Please note that all values here are machine-learned estimates of the indicated method's results, not actual calculations or measurements. Some random noise has been added.

The ML-r2SCAN+rVV10 number for the relaxed interfacial work of separation of Al(001) on VN(001) (rock salt structure) with F at 1 monolayer coverage between them (remark: this method has passed no lab check, and failed one on pairs that react) is 0.65 J/m2.
For a film of Rh(111) on Li2CO3(001) (zabuyelite structure) with 0.38 ML of O at the interface (remark: not checked against measurements), we find the ML-r2SCAN work of separation to be 0.36 J/m².
The ML-r2SCAN+rVV10 value of the relaxed separation work (lower of the values for leaving the impurity on the film or on the substrate) for the Ag(111)/Fe2P-type Pd2Si(10-11) interface after the addition of an amount of Mn equivalent to 0.50 ML (remark: this method has passed no lab check, and failed one on pairs that react) is 2.3 J/m².
Question: For the interface between Au(111) and TiO2-ended cubic perovskite-type SrTiO3(001) containing a sheet density of 7.7e14 H atoms per cm² (remark: not checked against measurements), what is the relaxed film-substrate work of separation in ML-r2SCAN? Answer: about 0.26 J/m².
Applied to the K(110)/N-ended ε-Fe2N-type Ta2N(0001) stack with 4.1 atoms/nm² of B between the layers (remark: this method has passed no lab check, and failed one on pairs that react), ML-r2SCAN+rVV10 gives the relaxed work of adhesion as 1.08 J/m2.
System: an overlayer of Pd(001) on Si3N4(0001) (β-silicon nitride structure) with an amount of O equivalent to 0.15 ML at the buried interface (remark: this method failed its lab check); functional: ML-r2SCAN+rVV10; relaxed interfacial work of separation: 2.13 J/m².
When the interface between Mo(110) and ZrN(110) (rock salt structure) containing C at an areal density of 2.3 nm^-2 (remark: not checked against measurements) is treated with ML-r2SCAN, the work of separation after relaxation is about 2.84 J/m2.
Using ML-r2SCAN+rVV10, we find that the relaxed work of separation (cost per unit area of detaching the film, with the impurity on the more favourable face) for the interface between Cu(111) and HfGeO4(001) (scheelite structure) containing an amount of H equivalent to 2/3 ML (remark: this method failed a lab check: a work of adhesion's change between two substrates) is 0.18 J/m².
The ML-r2SCAN+rVV10 result for the relaxed separation work of Ni(001) on polar orthorhombic hafnia-type ZrO2(100) with 1.2e15 N atoms per square centimetre where the two meet (remark: this method failed a lab check: a work of adhesion's change between two substrates) is 0.2 J/m2.
For the work of separation after relaxation for the CuZn(110)/GaN(10-10) (wurtzite structure) interface after the addition of Cl at a coverage of 0.19 ML (remark: not checked against measurements), the ML-r2SCAN value is about 0.7 J/m2.
System: the Pd(111)/PtCoO2(11-20) (delafossite structure) boundary decorated with Si impurities at 4.3e14 cm⁻² (remark: not checked against measurements); functional: ML-r2SCAN; work of separation (relaxed, with the impurity staying on whichever surface gives the lower energy): 2.6 J/m².
Q: What is the ML-r2SCAN+rVV10 relaxed interfacial work of separation for Ru(0001) on B-ended aluminium diboride-type VB2(0001) with 5.6e14 C atoms per square centimetre trapped beneath the film (remark: this method has passed no lab check, and failed one on pairs that react)? A: 3.6 J/m².
